a-Zr₀.₆₇Hf₀.₃₃OxNy (N/(N+O) = 0.08) by ML-r²SCAN (remark: a learned potential made the glass) -> εs 23.5
MgS–InAs₁₋ₓPₓ (x = 0.6875) heterointerface, (110) orientation, at the in-plane lattice constant of InP by ML-HSE06 + spin-orbit coupling (remark: this method failed a lab check) -> band offset VBM(MgS) − VBM(InAs₀.₃₁₂₅P₀.₆₈₇₅) -2.03 eV
HgₓCd₁₋ₓSe (x = 0.1875)–AlₓGa₁₋ₓSb (x = 0.75) heterointerface, (001) orientation, at the in-plane lattice constant of ZnTe by ML-HSE06 + spin-orbit coupling (remark: this method failed a lab check) -> band offset CBM(Al₀.₇₅Ga₀.₂₅Sb) − CBM(Hg₀.₁₈₇₅Cd₀.₈₁₂₅Se) 1.42 eV
Cu₂VN₃(PN₄) [Cm, No. 8] by ML-r²SCAN -> bulk modulus 93 GPa
BaSrTiSnO6 [F-43m] by ML-PBE0 (remark: without LO-TO splitting) -> maximum zone-center phonon frequency (no LO-TO splitting) 812 1/cm
cubic Mg₂Ge(111)/rhombohedral Al₂O₃(0001) by ML-r2SCAN+rVV10 with HSE06 band edges -> band offset VBM(Mg₂Ge) − VBM(Al₂O₃) 4.87 eV
NbC(100)/1L WS₂ by ML-r2SCAN+rVV10 -> unrelaxed work of separation W_sep 0.61 J m-2
Ti₂Pt₃Zn(0001) slab [P3̄m1, No. 164] by ML-r²SCAN -> surface energy γ 1.28 J m-2
InP–InAs₁₋ₓPₓ (x = 0.375) heterointerface, (110) orientation, at the in-plane lattice constant of InP by ML-HSE06 + spin-orbit coupling (remark: this method failed a lab check) -> band offset VBM(InP) − VBM(InAs₀.₆₂₅P₀.₃₇₅) -0.43 eV
BeAl₁₅Hf₇VO₄₀ [P1, No. 1], temperature: 300 by ML-r²SCAN -> r2SCAN-BTE orientationally averaged lattice thermal conductivity at 300 K in the isotopically pure limit 7.2 W/(m K)
BaSrAg2Te2F2 [P4mm], Ni on Ag's site by ML-HSE06 (remark: further charges may be stable) -> trap level Et − Ev (0/−1) 1.97 eV
Ta₁₃CdC₁₄ [R3̄, No. 148] by ML-r²SCAN -> predicted band gap 0.00 eV